## Na3Er3Al2Sn15 [P4/mmm]
ML-DFT (r2SCAN) results
remark: without LO-TO splitting
ω_max(Γ): 230 cm⁻¹

## Zn2B10PdRu18C5 [P-31m]
ML-DFT (r2SCAN) results
predicted electronic band gap: 0.00 eV

## zinc difluoride (ZnF2) [P42/mnm], (110) surface
ML-DFT (r2SCAN) results
VBM depth below vacuum: 8.50 eV

## LaScZnNi2Rh [P-3m1]
ML-DFT (r2SCAN) results
formation energy: -0.49 eV per atom

## monoclinic As2Te3(100)/monoclinic ZrSe3(001) interface
ML-r2SCAN+rVV10 with HSE06 band edges results
valence band offset Ev(As2Te3) − Ev(ZrSe3): 0.61 eV

## RbDyTe2 [R-3m], at 300 K
ML-r2SCAN+rVV10 results
isotopically pure lattice thermal conductivity: 2.65 W/(m·K)

## 34.2Y2O3-25.6Al2O3-29.1SiO2-11.1Ta2O5 glass (mol%)
an ML model of a learned potential results
mass density ρm: 4.64 g cm⁻³

## tetragonal platinum monosulfide, B at the S position (B_S)
ML-r2SCAN with HSE06 band edges results
remark: further charges may be stable
transition level ε(-1/0) measured from the VBM: 0.32 eV

## ScMg2Ni [I4/mmm], (001) surface
ML-DFT (r2SCAN) results
WF: 3.35 eV

## Ir3Os on amorphous Al2O3
ML-DFT (r2SCAN) results
remark: a learned potential made the glass; this method failed a lab check
eWF: 4.92 eV

## ZnNiAl4 [Cmcm]
ML-DFT-PBEsol results
bulk elastic modulus: 102 GPa

## Nb3SbN3 [P63/m]
ML-r2SCAN+rVV10 results
formation energy: -0.89 eV per atom

## CaGe3Se6 [R3], Se vacancy (V_Se)
ML-r2SCAN+rVV10 with HSE06 band edges results
remark: further charges may be stable
transition level ε(-1/0) measured from the VBM: 0.82 eV

## K3CuO2 [P41212]
ML-DFT (r2SCAN) results
predicted electronic band gap: 2.11 eV

## La3Pd/amorphous Al2O3 gate stack
ML-DFT (r2SCAN) results
remark: a learned potential made the glass; this method failed a lab check
eWF: 3.40 eV

## Cd(0001) on α-cristobalite-type SiO2(111)
ML-r2SCAN+rVV10 with HSE06 band edges results
n-SBH: 4.55 eV

## amorphous Mg38Zn33In29 oxide
ML-DFT (r2SCAN) results
remark: a learned potential made the glass
εs: 12.6

## Im-3m Na(110) on P4/nmm NdSF(001)
ML-r2SCAN+rVV10 with HSE06 band edges results
remark: this method failed a lab check; 4f levels left out
n-SBH: -0.43 eV

## Cu2ZnSiTe2S2 [C2], (100) surface, from the bulk band edges
ML-DFT (r2SCAN) results
VBM depth below vacuum: 4.58 eV

## amorphous Ta84Sr16 oxide
ML-r2SCAN with HSE06's shift results
remark: a learned potential made the glass; this method failed a lab check
predicted Tauc gap: 4.72 eV

## Zr4CoCd(112) slab [P4/mmm]
ML-DFT-PBEsol results
WF: 3.77 eV

## ML PtTe2/ZrSiTe
ML-r2SCAN+rVV10 with HSE06 band edges results
remark: this method failed a lab check
n-SBH: 0.95 eV

## Nb3Sn contact on Si(100), with interfacial Ag
ML-r2SCAN with HSE06 band edges results
remark: this method failed a lab check
n-SBH: 0.38 eV

## Ba2CaMg(110) slab [P4mm]
ML-DFT (r2SCAN) results
WF: 2.58 eV